Machine-learning estimates, not calculations

{"formula": "4H-SiC", "sg": "P63mc", "case": "Se_C substitution beside substitutional Ge on the Si sublattice", "xc": "estimated HSE06", "binding energy (attraction positive) for Ge_Si(0) + Se_C(0) → Ge_Si–Se_C(0) [eV]": -0.03}
{"formula": "alpha-Al2O3", "sg": "R-3c", "case": "substitutional Si on the Al sublattice next to Si on the Al site", "xc": "ML-HSE06", "binding energy (positive if they attract) (between neutral defects) [eV]": 2.34}